Estimated by a model fitted to DFT

ML-HSE06 gives the As_O–As_O complex in theta-alumina (remark: shallow levels aren't counted) a transition level above valence band (0/-2) of 4.29 eV.